Machine-learning estimates

PbYInCl6 (P-31c) / ML-r2SCAN+rVV10 / valence-band hole effective mass within the ab plane: 1.52 m_e
Sr3CaI8 (R-3m) / ML-r2SCAN+rVV10 / valence-band hole effective mass within the ab plane: 1.94 m_e
Cs3NaOs2O8 (P-3m1) / ML-r²SCAN / valence-band hole effective mass within the ab plane: 19.8 m_e
BaPd2Se3 (P41212) / ML-r²SCAN / valence-band hole effective mass within the ab plane: 1.56 m_e
CaFe3(PO4)(SeO4)(OH)6 (R3m) / ML-r2SCAN+U / valence-band hole effective mass within the ab plane: 2.46 m_e
CaTcF6 (R-3) / ML-r²SCAN / valence-band hole effective mass within the ab plane: 19.7 m_e
Na2TlYBr6 (R3) / ML-r2SCAN+rVV10 / valence-band hole effective mass within the ab plane: 3.3 m_e
PbSeO3 (P4_1) / ML-r²SCAN / valence-band hole effective mass within the ab plane: 3.6 m_e